# ML estimates for materials that may not exist (not first-principles results)

With ML-r²SCAN, we obtain for Na<sub>2</sub>TeO<sub>4</sub> [C2/m, monoclinic] a vibrational free energy (200 K) of 52.5 meV/atom.
Calculations on C-N-Hf glass (32 at.% N and 31 at.% Hf, balance C, 3.314 g/cm3) with ML-r2SCAN with HSE06's shift (remark: a learned potential made the glass; this method failed a lab check) yield a refractive index at 633 nm of 2.71.
With ML-r2SCAN+U, we obtain for MgFe<sub>4</sub>O<sub>5</sub> [C222<sub>1</sub>, orthorhombic] a lead of parallel spins over the best other order of -61 meV per magnetic atom.
Calculations on Ag<sub>2</sub>Mg<sub>2</sub>Zn<sub>7</sub> [C2/m, monoclinic] with ML-r²SCAN yield a permittivity at 633 nm (ε1) of -23.6.
Calculations on CuAuSi [F-43m] with ML-r²SCAN yield a unscreened plasma energy of free electrons of 9.03 eV.
Calculations on R-3m KPrO2(0001) on Fm-3m Co2MnSn(111) with ML-r2SCAN+rVV10 yield a shortest distance across of 2.62 Å.
Calculations on Ti<sub>3</sub>Fe<sub>3</sub>Ir<sub>3</sub>Ru<sub>10</sub>W [F-43m, cubic] with ML-r²SCAN yield an interband ε2 (0.5 eV) of 99.
Calculations on La2CuSiN [P21/m, No. 11] with ML-r²SCAN yield a states at Fermi level with spin-orbit coupling of 0.405 per eV per atom.